Rough figures, taken from calculations and perturbed at random

{"formula": "m-HfO2", "case": "sulfur-oxygen pair (S_{O}–O_{i})", "xc": "approximate DFT-HSE06", "remark": "S_O–O_i(+6) has rearranged away from the named sites; S_O–O_i(+6) may not be converged; S_O–O_i(+4) has rearranged away from the named sites", "(+6/+4) defect level above the top of the valence band [eV]": 0.7}
{"formula": "diamond cubic Si", "sg": "Fd-3m", "case": "Ga on Si's site next to Sn on Si's site", "xc": "approximate DFT-HSE06", "Eb (Fermi energy at the conduction band edge, energy released on pairing) [eV]": -0.24}
{"formula": "bixbyite In2O3", "case": "tungsten at the indium position (W_{In})", "xc": "approximate DFT-HSE06", "remark": "at or just beyond a band edge in HSE06", "(+3/+2) defect level above the top of the valence band [eV]": 2.33}
{"formula": "rutile SnO2", "sg": "P42/mnm", "case": "Ta on Sn's site next to Zn on Sn's site", "xc": "approximate DFT-HSE06", "Eb (Ta_{Sn} (q = +1) + Zn_{Sn} (q = -1) -> (Ta_{Sn}–Zn_{Sn}) (q = 0), energy released on pairing) [eV]": 0.98}
{"formula": "β-Si3N4", "case": "phosphorus-phosphorus pair (P_{Si}–P_{Si})", "xc": "approximate DFT-HSE06", "Eb (neutral pair from neutral constituents, energy released on pairing) [eV]": 2.99}
{"formula": "HfZrO4", "sg": "No. 7", "case": "lanthanum-yttrium pair (La_{Zr}–Y_{Hf}), ordered alloy phase", "xc": "approximate DFT-HSE06", "remark": "the host may rearrange around La_Zr–Y_Hf(+1); the host may rearrange around La_Zr(+1)", "Eb (La_{Zr} (q = +1) + Y_{Hf} (q = 0) -> (La_{Zr}–Y_{Hf}) (q = +1), energy released on pairing) [eV]": 0.84}
{"formula": "monoclinic Ga2O3", "case": "titanium-oxygen pair (Ti_{Ga}–O_{i})", "xc": "approximate DFT-HSE06", "Eb (Ti_{Ga} (q = +1) + O_{i} (q = +1) -> (Ti_{Ga}–O_{i}) (q = +2), energy released on pairing) [eV]": -0.09}
{"formula": "4H-SiC", "case": "oxygen-hydrogen pair (O_{C}–H_{i})", "xc": "approximate DFT-HSE06", "Eb (O_{C} (q = +2) + H_{i} (q = -1) -> (O_{C}–H_{i}) (q = +1), energy released on pairing) [eV]": 2.17}